Neural-network predictions for real and hypothetical materials:

| Compound | Symmetry | Theory | Valence-band linear Rashba/Dresselhaus spin-splitting coefficient [eV Å] |
|---|---|---|---|
| RbNi$_2$Se$_3$ | Fmm2 | ML-r²SCAN + SOC | 0.0884 |
| YZn3As3 | P63/mmc | ML-r²SCAN + SOC | 0.0000 |
| Bi11MnF36 | C2 | ML-r²SCAN + SOC | 0.0833 |
| C$_{15}$H$_{15}$BrN$_4$ | P2$_1$/m | ML-r²SCAN + SOC | 0.0000 |
| K$_3$AcNb$_2$O$_8$ | P-3m1 | ML-r²SCAN + SOC | 0.0000 |
| C$_{28}$H$_{18}$N$_6$O$_{10}$Zn$_2$ | P-1 | ML-r²SCAN + SOC | 0.0000 |
| germanium ditelluride | P2$_1$/c | ML-r²SCAN + SOC | 0.0000 |
| BiCuO$_2$Br | P2$_1$/m | ML-r²SCAN + SOC | 0.0000 |
| CuReF6 | P-1 | ML-r²SCAN + SOC | 0.0000 |
| Ca$_5$W$_8$O$_{22}$ | P6$_3$/m | ML-r²SCAN + SOC | 0.0000 |
| PbTe$_2$F$_{10}$ | C2/c | ML-r²SCAN + SOC | 0.0000 |
| AgScO$_2$ | R3m | ML-r²SCAN + SOC | 0.1368 |